Within an ML model of the study of a defect (r2SCAN+rVV10, against HSE06's band edges), N incorporated on the O sublattice in orthorhombic Sr2ScGaO5 (space group Ima2) (remark: further charges may be stable) is found to have a defect formation energy at mid-gap under the most favorable growth conditions of 1.58 eV. a-SiO2/(B,Po)O_x/a-HfO2 (B:Po = 75:25 in the interlayer) was studied in ML-r²SCAN (remark: a learned potential made the glass; this method failed a lab check; the HfO2 is largely crystalline), where its ΔVt equals -0.756 V. Within ML-r²SCAN, orthorhombic Sr3Zn2Ag4Pd6 (space group Cmmm) (remark: without LO-TO splitting) is found to have a highest-frequency Γ mode without LO–TO splitting of 228 cm⁻¹. hexagonal VCuSi2 (space group P63/mmc) was studied in ML-r²SCAN, where its ω_p equals 2.37 eV.